Machine-learned estimates follow: all values approximate what the named method would give, and none is a calculation or measurement. Some random noise has been added.

The table lists the surrogate r2SCAN best-site segregation energy (interface minus semiconductor interior) for an interstitial Li atom placed at the Hf5Ge3-on-Ge(111) interface (remark: an idealized interface) as -0.49 eV.
Checked the surrogate r2SCAN interfacial segregation energy for an interface between Mo3Ge (A15) and SiGe(110) containing an extra Cu atom between lattice sites (remark: an idealized interface) and got -1.7 eV.
Going by surrogate r2SCAN, the dopant segregation energy for the amorphous SiO2/Si(001) heterointerface hosting N occupying one Si site (remark: an idealized interface; a learned potential made the glass) should be -2.4 eV.
Checked the surrogate r2SCAN segregation energy (negative when the best interface site is more stable than a site inside the semiconductor) for Cr3Si on SiGe(001) with one S atom in an interstitial position at the interface (remark: an idealized interface) and got -1.95 eV.
